Ba4Ta4O13(O2) (P21), (001) surface by ML-r²SCAN -> VBM depth below vacuum 5.1 eV
BaPt2O5 (10-10) (P-6m2) by ML-r²SCAN -> VBM depth below vacuum 4.2 eV
Pd2Sc2O7 (211) (Fd-3m) by ML-r²SCAN -> VBM depth below vacuum 5.7 eV
ScBi3Ta12O36 (010) (Cm) by ML-r²SCAN -> VBM depth below vacuum 7.2 eV
GeZnSe2 (010) (Pmn2_1) by ML-r2SCAN+rVV10 -> VBM depth below vacuum 5.2 eV
CeSnF7 (001) (P2_1) by ML-r2SCAN+rVV10 -> VBM depth below vacuum 6.2 eV
Tl2ZrB6O12 (01-12) (R-3) by ML-r²SCAN -> VBM depth below vacuum 6.6 eV
AgAsOF4 (100) (P2_1/c) by ML-r²SCAN -> VBM depth below vacuum 7.1 eV
RbBaBiTeO6 (110) (F-43m) by ML-r2SCAN+rVV10 -> VBM depth below vacuum 5.7 eV
Al6WO12 (0001) (R-3) by ML-r²SCAN -> VBM depth below vacuum 7.5 eV
Ba2Mg(GaO3)2 (C2/m), (20-1) surface by ML-r²SCAN -> VBM depth below vacuum 4.8 eV
AgNaBr4 (001) (P2_1/c) by ML-r2SCAN+rVV10 -> VBM depth below vacuum 7.1 eV
Mg2GeTe4 (01-12) (R-3m) by ML-r²SCAN -> VBM depth below vacuum 5.2 eV
Na4CuPt3O8 (10-1) (C2/m) by ML-r²SCAN -> VBM depth below vacuum 4.2 eV
Sr2MgAlN3 (100) (P4_1) by ML-r²SCAN -> VBM depth below vacuum 2.3 eV
PtBrF3 (110) (Cmc2_1) by ML-r2SCAN+rVV10 -> VBM depth below vacuum 8.0 eV